Surrogate-model predictions

ML-HSE06 hybrid DFT gives Li on Sn's site next to interstitial Be in alpha-SnO (P4/nmm) a pairing energy (Fermi level at the valence band maximum, energy cost of separating the pair) of 1.11 eV.
ML-estimated HSE06 hybrid DFT predicts that the germanium-manganese pair (Ge(Si)–Mn(i)) in diamond cubic Si (#227) has a pairing energy (Ge(Si)^{×} + Mn(i)^{••} -> (Ge(Si)–Mn(i))^{••}, energy cost of separating the pair) of -0.01 eV.
ML-HSE06 hybrid DFT gives the arsenic-chlorine pair (As(Si)–Cl(C)) in 3C-SiC a pairing energy (As(Si)^{•} + Cl(C)^{•} + 2 e⁻ -> (As(Si)–Cl(C))^{×}, energy cost of separating the pair) of 0.91 eV.
ML-predicted HSE06 hybrid DFT predicts that the nitrogen-scandium pair (N(O)–Sc(Hf)) in polar orthorhombic HfO2 (#29) has a pairing energy (N(O)′ + Sc(Hf)′ -> (N(O)–Sc(Hf))′′, energy cost of separating the pair) of -0.37 eV.
surrogate HSE06 hybrid DFT predicts that F on Se's site next to Ge on Zn's site in zinc-blende ZnSe (F-43m) has a pairing energy (F(Se)^{•} + Ge(Zn)^{••} -> (F(Se)–Ge(Zn))^{•••}, energy cost of separating the pair) of -0.61 eV.
estimated HSE06 hybrid DFT predicts that the aluminum-vacancy pair (Al(Ga)–V(As)) in CuAu-I ordered In0.5Ga0.5As (#115) (ordered alloy) has a pairing energy (Al(Ga)^{×} + V(As)^{•} -> (Al(Ga)–V(As))^{•}, energy cost of separating the pair) of 0.06 eV.
ML-HSE06 hybrid DFT predicts that the silicon-nitrogen pair (Si(As)–N(i)) in cubic BAs (#216) has a pairing energy (Si(As)′ + N(i)′ -> (Si(As)–N(i))′′, energy cost of separating the pair) of -0.35 eV.
surrogate HSE06 hybrid DFT gives Pd on Ge's site next to Sb on Si's site in zinc-blende SiGe (F-43m) (an ordered alloy) a pairing energy (Pd(Ge)^{×} + Sb(Si)^{•} -> (Pd(Ge)–Sb(Si))^{•}, energy cost of separating the pair) of 0.35 eV.
ML-HSE06 hybrid DFT gives the gallium-sodium pair (Ga(Si)–Na(i)) in ZrSiO4 (#141) a pairing energy (Ga(Si)^{×} + Na(i)^{•} -> (Ga(Si)–Na(i))^{•}, energy cost of separating the pair) of 0.3 eV.
ML-predicted HSE06 hybrid DFT predicts that the hafnium-manganese pair (Hf(Al)–Mn(Al)) in wurtzite AlN (#186) has a pairing energy (Hf(Al)^{•} + Mn(Al)^{×} -> (Hf(Al)–Mn(Al))^{•}, energy cost of separating the pair) of 0.21 eV.
ML-estimated HSE06 hybrid DFT gives the antimony-potassium pair (Sb(Ge)–K(i)) in rutile GeO2 (#136) a pairing energy (Sb(Ge)^{•} + K(i)^{•} + 2 e⁻ -> (Sb(Ge)–K(i))^{×}, energy cost of separating the pair) of -0.24 eV.
ML-HSE06 hybrid DFT predicts that the hafnium-tellurium pair (Hf(Ga)–Te(As)) in zinc-blende GaAs has a pairing energy (Fermi level in the middle of the gap, energy cost of separating the pair) of -0.36 eV.
estimated HSE06 hybrid DFT gives the carbon-tungsten pair (C(Ga)–W(Ga)) in wurtzite GaN a pairing energy (C(Ga)^{•} + W(Ga)^{•} -> (C(Ga)–W(Ga))^{••}, energy cost of separating the pair) of 0.47 eV.
surrogate HSE06 hybrid DFT gives the lanthanum-titanium pair (La(Mo)–Ti(Mo)) in 2H-MoS2 (#194) a pairing energy (neutral defects, energy cost of separating the pair) of 0.89 eV.
ML-estimated HSE06 hybrid DFT gives the calcium-fluorine pair (Ca(Mg)–F(O)) in rock-salt MgO a pairing energy (Ca(Mg)^{×} + F(O)^{•} + 2 e⁻ -> (Ca(Mg)–F(O))′, energy cost of separating the pair) of 0.23 eV.
ML-estimated HSE06 hybrid DFT gives the phosphorus-antimony pair (P(Si)–Sb(Si)) in α-quartz SiO2 (#154) a pairing energy (Fermi level in the middle of the gap, energy cost of separating the pair) of 0.18 eV.
ML-HSE06 hybrid DFT predicts that the bromine-rhenium pair (Br(O)–Re(Ga)) in monoclinic Ga2O3 has a pairing energy (Fermi level in the middle of the gap, energy cost of separating the pair) of -0.94 eV.
ML-HSE06 hybrid DFT gives the oxygen-oxygen pair (O(Ge)–O(i)) in diamond-cubic Ge a pairing energy (neutral defects, energy cost of separating the pair) of 1.2 eV.
ML-predicted HSE06 hybrid DFT predicts that Ge on Ti's site next to interstitial Fe in anatase TiO2 (I41/amd) has a pairing energy (Fermi level at the host's own trapped hole's level, energy cost of separating the pair) of 0.17 eV.
ML-HSE06 hybrid DFT predicts that the beryllium-rhenium pair (Be(Zn)–Re(Zn)) in sphalerite (ZnS) has a pairing energy (Be(Zn)^{×} + Re(Zn)^{••} -> (Be(Zn)–Re(Zn))^{••}, energy cost of separating the pair) of 0.14 eV.
ML-HSE06 hybrid DFT gives Zr on Be's site next to interstitial K in wurtzite BeO (P63mc) a pairing energy (Zr(Be)′′ + K(i)′ -> (Zr(Be)–K(i))′′′, energy cost of separating the pair) of 2.2 eV.
ML-HSE06 hybrid DFT gives the lanthanum-nitrogen pair (La(Hf)–N(O)) in HfSiO4 (#141) a pairing energy (La(Hf)′ + N(O)′ -> (La(Hf)–N(O))′′, energy cost of separating the pair) of -0.7 eV.
estimated HSE06 hybrid DFT gives the germanium-nickel pair (Ge(Sc)–Ni(i)) in bixbyite Sc2O3 a pairing energy (Ge(Sc)^{•} + Ni(i)^{•} -> (Ge(Sc)–Ni(i))^{••}, energy cost of separating the pair) of 0.21 eV.
ML-predicted HSE06 hybrid DFT gives the gallium-chromium pair (Ga(Cd)–Cr(i)) in zinc-blende CdTe (#216) a pairing energy (Fermi level at the conduction band minimum, energy cost of separating the pair) of 0.18 eV.
ML-predicted HSE06 hybrid DFT gives the iron-hydrogen pair (Fe(i)–H(i)) in 2H-WS2 (#194) a pairing energy (Fe(i)^{•} + H(i)^{×} -> (Fe(i)–H(i))^{•}, energy cost of separating the pair) of 1.28 eV.
surrogate HSE06 hybrid DFT predicts that As on Ti's site next to Nb on Sr's site in tetragonal SrTiO3 (I4/mcm) has a pairing energy (As(Ti)′ + Nb(Sr)^{•} -> (As(Ti)–Nb(Sr))^{×}, energy cost of separating the pair) of 0.19 eV.
surrogate HSE06 hybrid DFT gives the nitrogen-chromium pair (N(O)–Cr(i)) in bixbyite In2O3 a pairing energy (Fermi level at the conduction band minimum, energy cost of separating the pair) of 1 eV.
surrogate HSE06 hybrid DFT gives Sb on Zn's site next to Zr on Ga's site in InGaZnO4 (P2/m) (an ordered alloy) a pairing energy (Sb(Zn)^{•••} + Zr(Ga)^{•} -> (Sb(Zn)–Zr(Ga))^{••••}, energy cost of separating the pair) of -0.76 eV.
ML-HSE06 hybrid DFT predicts that the lanthanum-oxygen pair (La(Ga)–O(P)) in cubic GaP has a pairing energy (La(Ga)^{×} + O(P)′ -> (La(Ga)–O(P))′, energy cost of separating the pair) of 1.25 eV.
surrogate HSE06 hybrid DFT predicts that a tellurium divacancy (V(Te)–V(Te)) in ZnTe (#216) has a pairing energy (V(Te)^{×} + V(Te)^{••} -> (V(Te)–V(Te))^{••}, energy cost of separating the pair) of 0.42 eV.
surrogate HSE06 hybrid DFT predicts that N on P's site next to Sn on In's site in zinc-blende InP (F-43m) has a pairing energy (Fermi level at the valence band maximum, energy cost of separating the pair) of -0.08 eV.
ML-HSE06 hybrid DFT gives the lithium-fluorine pair (Li(Zn)–F(i)) in wurtzite ZnO (#186) a pairing energy (Li(Zn)′ + F(i)^{•} -> (Li(Zn)–F(i))^{×}, energy cost of separating the pair) of 1.35 eV.